Surrogate-model predictions

With ML-estimated HSE06, we obtain for a Si_Hf substitution paired with an extra, interstitial O atom in HfZrO4 in Pc (an ordered alloy) a binding energy (positive if they attract) (Si_Hf(0) + O_i(+2) → Si_Hf–O_i(+2)) of 1.25 eV.

With ML-HSE06, we obtain for the Ga_P-Co_i complex in zinc-blende InP a binding energy (positive if they attract) (Ga_P(+1) + Co_i(+2) → Ga_P–Co_i(+3)) of 0.16 eV.

With ML-predicted HSE06, we obtain for a nearest-neighbor pair of a S atom occupying an O site and B on the Hf site in ferroelectric orthorhombic HfO2 a complex binding energy, B_Hf(-1) + S_O(0) → B_Hf–S_O(-1) of 1.95 eV.

With surrogate HSE06, we obtain for one Se atom in place of a host O atom with Sc substituting for Ga as its nearest neighbour in β-Ga2O3 (remark: shallow levels aren't counted) a transition level above valence band (+4/+2) of 0.73 eV.

Calculations on Mg on Zr's site next to interstitial vanadium (V, which isn't a vacancy) in monoclinic ZrO2 in P21/c with ML-predicted HSE yield a binding energy (positive if they attract) (between neutral defects) of 6.18 eV.

With estimated HSE06, we obtain for Sr at a Ga site beside a Sn atom occupying a Zn site in InGaZnO4 in P2/m (an ordered alloy) (remark: shallow levels aren't counted) a ε(+2/+1) − E_V of 0.18 eV.

With ML-predicted HSE06, we obtain for the Cl_Sb-V_Ga pair in zinc-blende GaSb in F-43m a binding energy associated with Cl_Sb(+2) + v_Ga(-2) → Cl_Sb–v_Ga(0) of 1.8 eV.

Calculations on Ca on B's site next to N on B's site in bulk hexagonal BN with ML-HSE06 yield a complex binding energy with E_F at the conduction band's bottom of 1.2 eV.

Calculations on the Si_Ge-Ni_i complex in germanium with ML-HSE06 yield a binding energy evaluated at mid-gap of 0.1 eV.

Calculations on the +1 state of Ru interstitial in zinc-blende CdTe with ML-predicted HSE06 yield a hopping barrier for long-range diffusion of 0.71 eV.

With estimated HSE06, we obtain for the nearest-neighbour configuration of a single Ti atom replacing Be and Ca occupying one Be site in α-BeO (remark: shallow levels aren't counted) a ε(-2/-4) − E_V of 9.41 eV.

With ML-estimated HSE06, we obtain for C on Y's site next to a vacancy of Y in cubic Y2O3 a binding energy (Fermi level at the conduction band's bottom) of -1.94 eV.